# A fitted model's guesses for materials that may not exist

Crystal  Space group  Case  Theory  Remark  Result
AlOF  I-42d, no. 122  (110)-oriented surface  ML-r2SCAN+rVV10  -  E_vac − E_VBM 8.52 eV
InGaAs2(100) [P-4m2] [zincblende (110)] grown on CsPbF3(100) [Pm-3m]  -  -  ML-r2SCAN+rVV10 with HSE06 band edges  -  barrier height for holes going from the film to the substrate 0.93 eV
interface between Ta(110) and ZnO(11−20) (wurtzite structure)  -  -  ML-r2SCAN+rVV10 with HSE06 band edges  -  Schottky barrier to the conduction band -0.26 eV
Mg3Pt12Bi  P4/mmm  (102) surface  ML-RPBE  -  ΔE_H (RPBE) -0.54 eV
Y4CrCo3Ge4  P-6m2, no. 187  -  ML-r2SCAN  -  estimated E_gap 0.00 eV
La9Co3Cu9Ge16  P-4m2, no. 115  -  ML-r2SCAN  -  formation energy -0.61 eV atom⁻¹
Sr3WO7  P21/m, no. 11  (12-1)-oriented surface, from the bulk band edges  ML-r2SCAN+U  -  E_vac − E_VBM 5.60 eV
Mn3Al7Co2Ag5Rh  P-62m, no. 189  -  ML-r2SCAN  -  shear modulus G 52 GPa
Ta2Co on 4H-SiC(000-1)  -  -  ML-r2SCAN with HSE06 band edges  this method failed a lab check  Schottky barrier to the conduction band 1.45 eV
NaC6  P6/mmm, no. 191  -  ML-r2SCAN  without LO-TO splitting  top zone-centre optical mode 1447 cm-1
Ba3Al3Cu12Sn14Ir10  P21/m, no. 11  -  ML-r2SCAN  -  estimated E_gap 0.00 eV
Sr2CeHfNi2S6  P-62m, no. 189  -  ML-r2SCAN  -  formation energy -1.78 eV atom⁻¹
V3Pt5  Cmmm  (221) surface  ML-r2SCAN  -  surface energy 2.04 J m-2
1L GeS in contact with VS2  -  -  ML-r2SCAN+rVV10  -  unrelaxed work of adhesion 0.35 J m-2
AuIn3  P63cm, no. 185  -  ML-r2SCAN  -  ħω_p 6.09 eV
Mg2Ag3Te4Au  C2/m, no. 12  -  ML-HSE06+D3  -  estimated E_gap 0.88 eV
Ca12In3Cu7Ru2  P63/m  (0001) surface  ML-r2SCAN  -  vacuum work function 2.95 eV
amorphous (SiO2)0.742(Al2O3)0.157(Y2O3)0.101  -  -  an ML model of a learned potential  -  volumetric mass density 2.81 g/cm3
body-centered cubic Nb  -  Si in dilute solid solution  ML-r2SCAN  -  E_sol relative to the pure solute element -1.10 eV
Sn4AgSeS2  P2/m, no. 10  -  ML-r2SCAN  -  ħω_p 4.26 eV
K3InS3  P21/c  -  ML-HSE06  -  formation energy -1.16 eV atom⁻¹
CTe2  I-42d  -  ML-r2SCAN+rVV10  -  bulk modulus B_0 34.7 GPa
PtCoO2(01-12) [R-3m] on SrMg(110) [Pm-3m]  -  -  ML-r2SCAN+rVV10  this method failed a lab check  work of separation (WoS) 2.54 J m-2
Dy3Al5O12  Ia-3d  -  ML-r2SCAN  -  total (electronic + ionic) dielectric constant 11.2